{"formula": "spinel cobalt rhodium oxide", "xc": "ML-r2SCAN+U and HSE06", "ω_LO,max [cm-1]": 637}